{"formula": "Ga2NW4 (110) surface", "sg": "Pbam", "xc": "ML-r2SCAN meta-GGA", "surface energy [J/m²]": 2.1}
{"formula": "CrFeIr6 (0001) surface", "sg": "P-6m2", "xc": "ML-r2SCAN meta-GGA", "surface energy [J/m²]": 2.4}
{"formula": "GeSr (001) surface", "sg": "P212121", "xc": "ML-r2SCAN meta-GGA", "surface energy [J/m²]": 0.6}
{"formula": "LaPd2Si (10-11) surface", "sg": "R-3m", "xc": "ML-r2SCAN meta-GGA", "surface energy [J/m²]": 1.3}
{"formula": "La2RaTe5Zn (001) surface", "sg": "I4/mcm", "xc": "ML-r²SCAN+rVV10", "surface energy [J/m²]": 0.6}
{"formula": "BiCoPd5 (100) surface", "sg": "P4/mmm", "xc": "ML-r2SCAN meta-GGA", "surface energy [J/m²]": 1.3}
{"formula": "Cd2InLiSe4 (10-1) surface", "sg": "Cm", "xc": "ML-r²SCAN+rVV10", "surface energy [J/m²]": 0.5}
{"formula": "V3Si2O8", "sg": "P21/c", "case": "(102) surface", "xc": "ML-r2SCAN meta-GGA", "surface energy [J/m²]": 1.4}
{"formula": "AgAuIn4", "sg": "P4/mmm", "case": "(113) surface", "xc": "ML-r2SCAN meta-GGA", "surface energy [J/m²]": 0.7}
{"formula": "Ag4Hf5 (031) surface", "sg": "P21/c", "xc": "ML-r2SCAN meta-GGA", "surface energy [J/m²]": 1.6}
{"formula": "FeW4 (231) surface", "sg": "I4/m", "xc": "ML-r2SCAN meta-GGA", "surface energy [J/m²]": 3.4}
{"formula": "BiPrSn2 (103) surface", "sg": "P4mm", "xc": "ML-DFT (PBEsol)", "surface energy [J/m²]": 0.7}
{"formula": "Ag4Sc2Ti3 (31-2) surface", "sg": "C2/m", "xc": "ML-r2SCAN meta-GGA", "surface energy [J/m²]": 1.4}
{"formula": "Ga3MoTi5 (0001) surface", "sg": "P63/mcm", "xc": "ML-r2SCAN meta-GGA", "surface energy [J/m²]": 2.1}
{"formula": "O4PtSr2 (116) surface", "sg": "P4322", "xc": "ML-r²SCAN+rVV10", "surface energy [J/m²]": 1.4}
{"formula": "MgNb2Ru4Sn (0001) surface", "sg": "R-3m", "xc": "ML-r2SCAN meta-GGA", "surface energy [J/m²]": 2.5}
{"formula": "Pb15NiS48", "sg": "P1", "case": "(1-11) surface", "xc": "ML-r²SCAN+rVV10", "surface energy [J/m²]": 0.3}
{"formula": "Y4HgSe3", "sg": "Pmmn", "case": "(001) surface", "xc": "ML-r²SCAN+rVV10", "surface energy [J/m²]": 0.8}
{"formula": "CdO8P2Th (100) surface", "sg": "P-1", "xc": "ML-r2SCAN meta-GGA", "surface energy [J/m²]": 0.6}
{"formula": "Ir3SiY2 (10-10) surface", "sg": "P63/mmc", "xc": "ML-r2SCAN meta-GGA", "surface energy [J/m²]": 1.8}
{"formula": "KCaCoO3", "sg": "P213", "case": "(110) surface", "xc": "ML-r²SCAN+U", "surface energy [J/m²]": 0.7}
{"formula": "BaAg6Ge2", "sg": "P4/mmm", "case": "(103) surface", "xc": "ML-r²SCAN+rVV10", "surface energy [J/m²]": 1.0}
{"formula": "LiO6P2Rb (11-2) surface", "sg": "C2/c", "xc": "ML-r2SCAN meta-GGA", "surface energy [J/m²]": 0.4}
{"formula": "Ge2Hf6NiSi3Yb (101) surface", "sg": "P212121", "xc": "ML-r2SCAN meta-GGA", "surface energy [J/m²]": 1.8}